Rough figures, taken from calculations and perturbed at random.

Question: For In dissolved in Co (hcp) at 600 K, what is the free energy of segregation to grain boundaries in approximate r2SCAN? Answer: about -0.63 eV.
The free energy of segregation to grain boundaries obtained with approximate r2SCAN for Rh with Re in solid solution (500 K) is about -0.16 eV.
What does approximate r2SCAN give for the free energy of segregation to grain boundaries of F dissolved in Co (hcp) at 550 K? about -0.76 eV.
The approximate r2SCAN free energy of segregation to grain boundaries for Ta with Ca in solid solution (900 K) is -1.3 eV.
As for Au with Ag in solid solution (600 K), the free energy of segregation to grain boundaries with approximate r2SCAN comes out at about 0.19 eV.
Going by approximate r2SCAN, the free energy of segregation to grain boundaries for Br in W at 900 K should be -1.97 eV.
We consider Ti with Br in solid solution (750 K), for which the approximate r2SCAN free energy of segregation to grain boundaries is about -0.87 eV.
For the free energy of segregation to grain boundaries of Pd with Ge in solid solution (650 K), approximate r2SCAN yields about -0.73 eV.
The free energy of segregation to grain boundaries that approximate r2SCAN assigns to Pt with Co in solid solution (850 K) is about 0.1 eV.
The free energy of segregation to grain boundaries that approximate r2SCAN assigns to Te dissolved in Co (hcp) at 550 K is about -0.3 eV.
Note that the approximate r2SCAN free energy of segregation to grain boundaries for Cu with Tc in solid solution (500 K) is -0.2 eV.
Evaluating the free energy of segregation to grain boundaries for Ca in Pt at 850 K with approximate r2SCAN gives about -0.95 eV.
